monoclinic Lu2SiO5(11-1) contacted by tetragonal MoO2(100)
functional: ML-r2SCAN+rVV10 with HSE06 band edges
remark: this method failed a lab check
ΦBn: 3.62 eV

amorphous Hf75Mo13Ge12 oxide
functional: ML-r2SCAN+rVV10
remark: a learned potential made the glass
ΔEf: -3.26 eV per atom